Surrogate-model predictions

When cubic SrTl (100) grown on cubic BaS (100) is calculated with estimated r2SCAN+rVV10 (remark: this method failed a lab check: work of separation), the work of separation (WoS) is 0.56 J/m^2. We ran estimated r2SCAN+rVV10 on hexagonal Tm (0001) grown on tetragonal SrNb4O6 (001) and found that its work of separation (WoS) is 2.49 J/m^2. We ran estimated r2SCAN+rVV10 on tetragonal Ni3P (101) grown on orthorhombic CaTi2O4 (001) and found that its work of separation (WoS) is 2.3 J/m^2. We ran estimated r2SCAN+rVV10 on Cmcm ZrSi2(001) on Fm-3m YB12(110) and found that its work of separation (WoS) is 2.97 J/m^2. When tetragonal VNi3 (001) grown on cubic RbI (100) is calculated with estimated r2SCAN+rVV10 (remark: this method failed a lab check: work of separation), the work of separation (WoS) is 0.62 J/m^2. We ran estimated r2SCAN+rVV10 on tetragonal PtS (112) grown on rhombohedral IrF3 (01-12) and found that its work of separation (WoS) is 0.98 J/m^2. We ran estimated r2SCAN+rVV10 on tetragonal Ta2B (001) grown on orthorhombic SiS2 (110) (remark: this method failed a lab check: work of separation) and found that its work of separation (WoS) is 1.21 J/m^2. When fcc Cu (111) grown on cubic TaC (100) is calculated with estimated r2SCAN+rVV10, the work of separation (WoS) is 2.4 J/m^2. When tetragonal Zr2Si (001) grown on chalcopyrite AgInTe2 (001) is calculated with estimated r2SCAN+rVV10 (remark: this method failed a lab check: work of separation), the work of separation (WoS) is 2.5 J/m^2. When orthorhombic CaSO4 (010) grown on layered antiperovskite Na4OI2 (001) is calculated with estimated r2SCAN+rVV10, the work of separation (WoS) is 0.21 J/m^2. We ran estimated r2SCAN+rVV10 on Sr(111) on SrVO3(110) (cubic perovskite structure) (remark: this method has passed no lab check, and failed one on pairs that react) and found that its interfacial cleavage energy is 1.51 J/m^2. When tetragonal NbPd3 (112) grown on CsCl-type PrHg (111) is calculated with estimated r2SCAN+rVV10, the work of separation (WoS) is 2.64 J/m^2. When Y(0001) on HfGeO4(112) (scheelite structure) is calculated with estimated r2SCAN+rVV10 (remark: this method failed a lab check: a work of adhesion's change between two substrates), the interfacial cleavage energy is 3.31 J/m^2. We ran estimated r2SCAN+rVV10 on cubic La (111) grown on bcc W (111) and found that its work of separation (WoS) is 3.54 J/m^2. We ran estimated r2SCAN+rVV10 on P-3m1 PtTe2(0001) on Pnma BaCu2S2(101) (remark: this method failed a lab check: work of separation) and found that its work of separation (WoS) is 0.43 J/m^2. When cubic YIr2 (110) grown on CsCl-type PrHg (110) is calculated with estimated r2SCAN+rVV10, the work of separation (WoS) is 3.31 J/m^2.